{"formula": "Se10O19", "sg": "Pmc2_1, orthorhombic", "case": "(210) facet", "xc": "ML-r2SCAN", "VBM depth below vacuum [eV]": 7.1}
{"formula": "K2In4Ag18Bi2O19", "sg": "P-1, triclinic", "case": "(10-1) facet", "xc": "ML-r2SCAN", "VBM depth below vacuum [eV]": 4.5}
{"formula": "tetragonal TbPO4", "case": "(100) facet", "xc": "ML-r2SCAN", "remark": "4f levels left out", "VBM depth below vacuum [eV]": 7.6}
{"formula": "Ag2Ca(HF2)4", "sg": "P4/nnc", "case": "(103) surface", "xc": "ML-r2SCAN", "VBM depth below vacuum [eV]": 6.8}
{"formula": "Cu2HgSiSeS3", "sg": "Pc, monoclinic", "case": "(010) facet", "xc": "ML-r2SCAN", "VBM depth below vacuum [eV]": 5.3}
{"formula": "Cs4VTe4", "sg": "P4_2/nmc, tetragonal", "case": "(102) facet", "xc": "ML-r²SCAN+rVV10", "VBM depth below vacuum [eV]": 2.9}
{"formula": "fluorcaphite (SrCa4(PO4)3F)", "case": "(11-20) facet", "xc": "ML-r2SCAN", "VBM depth below vacuum [eV]": 5.6}
{"formula": "MnBO3", "sg": "C2/c, monoclinic", "case": "(10-1) facet", "xc": "ML-r2SCAN", "VBM depth below vacuum [eV]": 6.6}
{"formula": "TeOBa2", "sg": "Pca2_1, orthorhombic", "case": "(100) facet", "xc": "ML-r²SCAN+rVV10", "VBM depth below vacuum [eV]": 3.6}
{"formula": "AuGaSi2P4", "sg": "I-42m, tetragonal", "case": "(102) facet", "xc": "ML-r2SCAN", "VBM depth below vacuum [eV]": 5.2}
{"formula": "Sb2SeS2", "sg": "C2/m, monoclinic", "case": "(100) facet", "xc": "ML-r²SCAN+rVV10", "VBM depth below vacuum [eV]": 5.5}
{"formula": "Na2MgCl4", "sg": "Pbam", "case": "(111) surface", "xc": "ML-r2SCAN", "VBM depth below vacuum [eV]": 7.2}
{"formula": "Li2Te·2H2O", "sg": "Cmmm", "case": "(201) surface", "xc": "ML-r²SCAN+rVV10", "VBM depth below vacuum [eV]": 4.9}
{"formula": "CSiS3", "sg": "C2/m, monoclinic", "case": "(100) facet", "xc": "ML-r2SCAN", "VBM depth below vacuum [eV]": 6.1}
{"formula": "NpSeS2", "sg": "P2_1/m, monoclinic", "case": "(001) facet", "xc": "ML-r²SCAN+rVV10", "VBM depth below vacuum [eV]": 5.9}
{"formula": "LiGaS2", "sg": "Pca21", "case": "(010) surface", "xc": "ML-r2SCAN", "VBM depth below vacuum [eV]": 6.6}